## La3CuGeSe7 in P63
ML-r2SCAN and r2SCAN+rVV10 results
low-frequency dielectric constant: 16

## MgSrSeS in P-42m
ML-r2SCAN results
low-frequency dielectric constant: 9

## BiAgSrTe<sub>3</sub> in P2<sub>1</sub>/m
ML-r2SCAN and r2SCAN+rVV10 results
low-frequency dielectric constant: 31

## rubidium metaborate (RbBO<sub>2</sub>) in Pnma
ML-r2SCAN and r2SCAN+rVV10 results
low-frequency dielectric constant: 5.7

## KAl9ClO18 in P-1
ML-r2SCAN results
low-frequency dielectric constant: 9

## ScNaK<sub>2</sub>F<sub>6</sub> in P1
ML-r2SCAN results
low-frequency dielectric constant: 7

## triclinic CoSeO4F in P-1, No. 2
ML-r2SCAN+U and HSE06 results
low-frequency dielectric constant: 9

## aluminum thiophosphate (AlPS<sub>4</sub>) in P-42c
ML-r2SCAN and r2SCAN+rVV10 results
low-frequency dielectric constant: 5.6

## In<sub>3</sub>PO<sub>4</sub> in P6<sub>3</sub>
ML-r2SCAN results
low-frequency dielectric constant: 19

## ZnSr<sub>2</sub>SbAs in Cmc2<sub>1</sub>
ML-r2SCAN and r2SCAN+rVV10 results
low-frequency dielectric constant: 16

## Tb<sub>2</sub>Si<sub>2</sub>Se<sub>5</sub>S<sub>2</sub> in P1
ML-r2SCAN results
low-frequency dielectric constant: 12

## ZrCaLi<sub>2</sub>F<sub>8</sub> in I-4
ML-r2SCAN results
low-frequency dielectric constant: 8